ML-r²SCAN gives the potassium uranium oxide K4UO5 (space group I4/m) a maximum phonon gap of 32 cm-1.